## thallium copper uranium selenide Tl2Cu2USe4 (C2/m)
ML-r2SCAN+rVV10 shifted to the HSE06 gap results
birefringence Δn at 589 nm: 0.34

## magnesium nickel oxide MgNi2O4 (P4122)
ML-r2SCAN+U shifted to the HSE06 gap results
birefringence Δn at 589 nm: 0.184

## Li2SnZnCl6 (R3)
ML-r2SCAN+rVV10 shifted to the HSE06 gap results
birefringence Δn at 589 nm: 0.027

## BaCd(CN2)Cl2 (Cm)
ML-r2SCAN shifted to the HSE06 gap results
birefringence Δn at 589 nm: 0.229

## Hg2SrO2(SeO4) (I41/acd)
ML-r2SCAN shifted to the HSE06 gap results
birefringence Δn at 589 nm: 0.119

## CsPaGeO5 (C2/c)
ML-r2SCAN shifted to the HSE06 gap results
birefringence Δn at 589 nm: 0.056

## AlSe2 (C2/m)
ML-r2SCAN+rVV10 shifted to the HSE06 gap results
birefringence Δn at 589 nm: 0.61

## calcium aluminum antimonide Ca2Al2Sb3 (P21/c)
ML-r2SCAN+rVV10 shifted to the HSE06 gap results
birefringence Δn at 589 nm: 0.39